Machine-learning estimates, not calculations

Cr₃C₂ (001) [Pnma] on a SrS₂ (001) [I4/mcm] substrate by ML-predicted r2SCAN+rVV10 (remark: this method failed a lab check: work of separation) -> interfacial work of separation 3.12 J m⁻²
Nb₂B₃ (111) [Cmcm] on an Yb (111) [Fm3̄m] substrate by ML-predicted r2SCAN+rVV10 -> interfacial work of separation 2.43 J m⁻²
HfH₂ (101) [I4/mmm] on a CaCN₂ (011̄2) [R3̄m] substrate by ML-predicted r2SCAN+rVV10 (remark: this method failed a lab check: work of separation) -> interfacial work of separation 0.79 J m⁻²
SrPd₅ (0001) [P6/mmm] on a LaMg (100) [Pm3̄m] substrate by ML-predicted r2SCAN+rVV10 -> interfacial work of separation 4 J m⁻²
Nb₂C (100) [Pnma] on a NbN (100) [Fm3̄m] substrate by ML-predicted r2SCAN+rVV10 -> interfacial work of separation 3.08 J m⁻²
Al (110) [Fm3̄m] on a Pr₂O₂Te (101) [I4/mmm] substrate by ML-predicted r2SCAN+rVV10 (remark: this method failed a lab check: work of separation) -> interfacial work of separation 0.84 J m⁻²
Al (111)/Hf-terminated orthorhombic perovskite-type SrHfO₃ (010) by ML-predicted r2SCAN+rVV10 (remark: this method failed a lab check: a work of adhesion's change between two substrates) -> interfacial work of separation 1.2 J m⁻²
PtCoO₂ (112̄0) [R3̄m] on a Sb₂Se₃ (100) [Pnma] substrate by ML-predicted r2SCAN+rVV10 (remark: this method failed a lab check: work of separation) -> interfacial work of separation 1.13 J m⁻²
TmOI (001) [P4/nmm] on a Bi₂Ti₄O₁₁ (100) [C2/c] substrate by ML-predicted r2SCAN+rVV10 -> interfacial work of separation 0.1 J m⁻²
Fm-3m Th(100) on Ibam V6Si5(010) by ML-predicted r2SCAN+rVV10 -> interfacial work of separation 3.09 J m⁻²
Sm (0001) [P6₃/mmc] on a TiRe (100) [Pm3̄m] substrate by ML-predicted r2SCAN+rVV10 -> interfacial work of separation 4.06 J m⁻²
CaTi₂O₄ (001) [Cmcm] on a GaBO₃ (101̄1) [R3̄c] substrate by ML-predicted r2SCAN+rVV10 (remark: this method failed a lab check: work of separation) -> interfacial work of separation 2.09 J m⁻²